Estimates for ideal, clean interfaces

| Crystal | Functional | Remark | Work of separation [J/m²] |
|---|---|---|---|
| orthorhombic ZrTe₅(010) with an orthorhombic Pt₂Ge₃(100) overlayer | ML-predicted r2SCAN+rVV10 | - | 0.82 |
| Pm-3n Nb3Ge(100) on P21/c HfO2(10-1) | ML-predicted r2SCAN+rVV10 | this method failed a lab check: work of separation | 2.55 |